Estimates, from a fitted model

# ML-estimated energy gap [eV]; ML-estimated volume per atom V₀ [Å³/atom]
CeNd2SO8, 3.24 13.81
Fddd Cr2Si0.26Ge0.74O4, 2.65 11.14
Rb2Bi4Ag4S9, 1.20 25.3
MgO9, 2.45 13.59
MnLiSbO3, 2.71 14.07
TlSb(AsS3)2, 1.89 24.5
Cs2NaVF6, 3.32 16.93
Ta2.9Mo0.1Br8, 0.67 26.9
Bi4Mn2O11, 1.26 12.89
K0.1Rb0.9GaSe2, 2.60 29.9
RbBi2Se3Cl, 0.98 31.0
Cmcm RbErSe3Pd, 1.27 27.0
KNb3(SO6)2, 3.43 14.50
CuSn2As2.4S0.6, 0.54 23.7
Cs2MoV2O9, 2.32 17.91
Pb0.71Ge0.29Se, 0.34 27.4